We used a machine-learned model to estimate what the named method would give for every value below; these are not calculations or measurements. Some random noise has been added.

For a single C atom replacing S paired with an added Mn atom on top of the layer at nearest-neighbour distance in monolayer WS2, the pair binding energy (neutral charge states, negative if unbound) expected from ML-predicted HSE06 is 3.79 eV.
As for ZnTe containing the Si-on-Te substitution and the Ti interstitial as nearest neighbours, the neutral-pair binding energy (positive when the pair is more stable than its separate neutral parts) with ML-predicted HSE06 comes out at 3.3 eV.
For monolayer MoS2 with the Pd_Mo substitutional defect sitting right next to a single C atom replacing S, the ML-predicted HSE06 binding energy (energy released when two neutral defects form a neutral pair) is 1.6 eV.
Checked the ML-predicted HSE06 binding energy (cost of moving the two defects far apart, all species neutral) for a pair of adjacent defects in rhombohedral LaAlO3 comprising the Nb_i defect and Zr substituting for Al and got about 1.34 eV.
The ML-predicted HSE06 functional places the defect-defect binding energy for the Ca_Al substitutional defect in the first coordination shell of the P-on-O substitution in Al2O3 (C2/m) (remark: all defects neutral) at about 0.6 eV.
For InGaAs2 (P-4m2) containing Au substituting for In and a single As vacancy as nearest neighbours (remark: all defects neutral), ML-predicted HSE06 gives the defect-pair binding energy as 0.96 eV.
The entry for substitutional In on the Mo site and an added Ag atom on top of the layer on neighbouring sites in monolayer MoSe2 records the ML-predicted HSE06 neutral-pair binding energy (positive when the pair is more stable than its separate neutral parts) as 1.5 eV.
The value we adopt for the ML-predicted HSE06 neutral-pair binding energy (positive when the pair is more stable than its separate neutral parts) of the S vacancy and a single Pt atom replacing Zn on neighbouring sites in ZnS (F-43m) is 2.15 eV.
As for the nearest-neighbour configuration of Br substituting for S and an added Zn atom on top of the layer in monolayer WS2, the defect binding energy (pair and separate parts all uncharged, positive means bound) with ML-predicted HSE06 comes out at about 1.9 eV.
